TiSe₂(0001) (P-3m1)/AgScO₂(0001) (R-3m) by ML-r²SCAN+rVV10 with HSE06 band edges (remark: this method failed a lab check) -> n-type Schottky barrier 3.1 eV
Cu(100) (Fm-3m)/Bi₂MgO₆(110) (P4₂/mnm) by ML-r²SCAN+rVV10 with HSE06 band edges (remark: this method failed a lab check) -> n-type Schottky barrier -0.9 eV
Tc(0001) (P6₃/mmc)/SrO₂(001) (I4/mmm) by ML-r²SCAN+rVV10 with HSE06 band edges (remark: this method failed a lab check) -> n-type Schottky barrier 3.5 eV
Pt₂Si(112) (I4/mmm)/HgCdTe₂(112) (P-4m2) [zincblende (110)] by ML-r²SCAN+rVV10 with HSE06 band edges (remark: this method failed a lab check) -> n-type Schottky barrier -0.2 eV
PrH₂(110) (Fm-3m)/YNbO₄(010) (C2/c) by ML-r²SCAN+rVV10 with HSE06 band edges (remark: this method failed a lab check; 4f levels left out) -> n-type Schottky barrier 0.4 eV
WC(10-10) (P-6m2)/ZnAl₂O₄(110) (Fd-3m) by ML-r²SCAN+rVV10 with HSE06 band edges (remark: this method failed a lab check) -> n-type Schottky barrier 2.6 eV
TaN(10-10) (P-6m2)/La₂SiO₅(10-1) (P2₁/c) by ML-r²SCAN+rVV10 with HSE06 band edges (remark: this method failed a lab check) -> n-type Schottky barrier 3.5 eV
V₂AlC(0001) (P6₃/mmc)/AgInS₂(110) (I-42d), fit 2 by ML-r²SCAN+rVV10 with HSE06 band edges (remark: this method failed a lab check) -> n-type Schottky barrier -0.2 eV
Fm-3m Al(100) on P-43n Ag3PO4(100), fit 4 by ML-r²SCAN+rVV10 with HSE06 band edges (remark: this method failed a lab check) -> n-type Schottky barrier 0.1 eV
Pnma PdGe(101) on P4/nmm LaCuOSe(101) by ML-r²SCAN+rVV10 with HSE06 band edges (remark: this method failed a lab check) -> n-type Schottky barrier 1.8 eV
Nb₄N₅(001) (I4/m)/Sr₃GeO(010) (Pnma) by ML-r²SCAN+rVV10 with HSE06 band edges (remark: this method failed a lab check) -> n-type Schottky barrier 0.7 eV
Mo₅Ge₃(101) (I4/mcm)/MgTa₂O₆(101) (P4₂/mnm) by ML-r²SCAN+rVV10 with HSE06 band edges (remark: this method failed a lab check) -> n-type Schottky barrier 0.7 eV